These calculated values have been blurred a little, so none is exact

formula & space group & system & method & remark & result \\
\hline
baddeleyite-type HfO$_2$ & - & Ca incorporated on the Hf sublattice adjacent to La incorporated on the Hf sublattice & approximate hybrid DFT (HSE06) & the host may rearrange around Ca_Hf–La_Hf(0); the host may rearrange around Ca_Hf–La_Hf(-1) & (0/-) thermodynamic transition level above the valence band edge 1.04 eV \\
rock-salt MgO & - & Al incorporated on the Mg sublattice adjacent to H at an interstitial site & approximate hybrid DFT (HSE06) & - & binding energy of the complex (Al$_\text{Mg}^{•}$ + H$_\text{i}^{•}$ -> (Al$_\text{Mg}$-H$_\text{i}$)$^{••}$, isolated defects minus complex) -0.53 eV \\
diamond cubic Si & Fd-3m & interstitial C next to interstitial O & approximate hybrid DFT (HSE06) & - & binding energy of the complex (C$_\text{i}^{×}$ + O$_\text{i}^{×}$ -> (C$_\text{i}$-O$_\text{i}$)$^{×}$, isolated defects minus complex) 1.64 eV \\
cubic BAs & - & Be incorporated on the B sublattice adjacent to a vacant B site & approximate hybrid DFT (HSE06) & - & binding energy of the complex (neutral defects, isolated defects minus complex) 0.62 eV \\
zinc-blende InP & F$\bar{4}$3m & Be incorporated on the In sublattice adjacent to Se incorporated on the P sublattice & approximate hybrid DFT (HSE06) & - & binding energy of the complex (neutral defects, isolated defects minus complex) 1.72 eV \\
beta-Si$_3$N$_4$ & - & Mg incorporated on the Si sublattice adjacent to a Si-on-N antisite & approximate hybrid DFT (HSE06) & - & binding energy of the complex (neutral defects, isolated defects minus complex) 5.84 eV \\
beta-Ga2O3 & C2/m & N on O's site next to interstitial H & approximate hybrid DFT (HSE06) & N_O–H_i(+5) may not be converged & (5+/3+) thermodynamic transition level above the valence band edge 0.23 eV \\
α-quartz SiO$_2$ & - & S incorporated on the O sublattice adjacent to Cu at an interstitial site & approximate hybrid DFT (HSE06) & the host may rearrange around S_O–Cu_i(-1) & (+/-) thermodynamic transition level above the valence band edge 6.46 eV \\
θ-Al$_2$O$_3$ & - & Li$_\text{i}$ migration, singly positive & approximate DFT (r2SCAN) & - & migration barrier along [0 1 0] 0.79 eV \\
hafnium zirconium oxide (HfZrO$_4$) & Pc & Y incorporated on the Hf sublattice adjacent to Y incorporated on the Zr sublattice, ordered mixed crystal & approximate hybrid DFT (HSE06) & - & (0/2-) thermodynamic transition level above the valence band edge 0.84 eV \\
4H-SiC & - & O at an interstitial site & approximate hybrid DFT (HSE06) & - & (0/2-) thermodynamic transition level above the valence band edge 2.53 eV \\
wurtzite AlN & P63mc & C on N's site next to interstitial H & approximate hybrid DFT (HSE06) & - & (0/2-) thermodynamic transition level above the valence band edge 4.26 eV \\
monoclinic ZrO$_2$ & - & N incorporated on the O sublattice adjacent to N incorporated on the O sublattice & approximate hybrid DFT (HSE06) & - & (2+/+) thermodynamic transition level above the valence band edge 2.95 eV \\
C & Fd-3m & P on C's site next to Sn on C's site & approximate hybrid DFT (HSE06) & - & binding energy of the complex (P$_\text{C}^{•}$ + Sn$_\text{C}^{×}$ -> (P$_\text{C}$-Sn$_\text{C}$)$^{•}$, isolated defects minus complex) -2.64 eV \\
zircon-type HfSiO$_4$ & - & Mo$_\text{i}$ migration, doubly positive, unpaired electrons: 2 & approximate DFT (r2SCAN) & - & migration barrier along [0 0 1] 1.61 eV \\
Ge & Fd-3m & Si migration by the interstitial mechanism, diamond-cubic, charge 0 & approximate DFT (r2SCAN) & - & migration energy (E$_m$) for three-dimensional transport 0.61 eV \\
cubic Y2O3 & Ia-3 & F on O's site next to a vacancy of O & approximate hybrid DFT (HSE06) & - & binding energy of the complex (F$_\text{O}^{•}$ + Va$_\text{O}^{•}$ -> (F$_\text{O}$-Va$_\text{O}$)$^{••}$, isolated defects minus complex) -0.64 eV \\
hexagonal BN & - & C incorporated on the B sublattice adjacent to a vacant B site & approximate hybrid DFT (HSE06) & v_B can rearrange into a lower defect & binding energy of the complex (C$_\text{B}^{•}$ + Va$_\text{B}$′ -> (C$_\text{B}$-Va$_\text{B}$)$^{×}$, isolated defects minus complex) 1.88 eV \\
GaN & P63mc & Ca migration by the vacancy mechanism, wurtzite, on Ga's site, paired with a vacancy of Ga, charge -4 & approximate DFT (r2SCAN) & The guest and the vacancy have formal charges of one sign, so they may repel, and be kept together only by the definition & ΔE$_m$ for migration in the (0 0 1) plane 2.58 eV \\
bixbyite Sc$_2$O$_3$ & - & N incorporated on the O sublattice adjacent to a vacant Sc site & approximate hybrid DFT (HSE06) & - & binding energy of the complex (E$_F$ at midgap, isolated defects minus complex) 0.84 eV \\
ZrSiO$_4$ & I4$_1$/amd & La incorporated on the Zr sublattice adjacent to N incorporated on the O sublattice & approximate hybrid DFT (HSE06) & - & (0/-) thermodynamic transition level above the valence band edge 1.96 eV \\
indium gallium zinc oxide (InGaZnO$_4$) & P2/m & Li incorporated on the Zn sublattice adjacent to a Zn-on-Ga antisite, ordered mixed crystal & approximate hybrid DFT (HSE06) & - & binding energy of the complex (E$_F$ at the VBM, isolated defects minus complex) -0.1 eV \\
ZB GaAs & - & As-on-Ga antisite & approximate hybrid DFT (HSE06) & - & (2+/+) thermodynamic transition level below the conduction band edge 0.56 eV \\
rhombohedral LiTaO$_3$ & - & vacancy-mediated Cl diffusion on the O sublattice, triply positive & approximate DFT (r2SCAN) & The guest and the vacancy have formal charges of one sign, so they may repel, and be kept together only by the definition & ΔE$_m$ for migration in the (0 0 1) plane 1.38 eV \\
hexagonal La$_2$O$_3$ & - & Al incorporated on the La sublattice adjacent to N incorporated on the O sublattice & approximate hybrid DFT (HSE06) & - & binding energy of the complex (neutral defects, isolated defects minus complex) -0.02 eV \\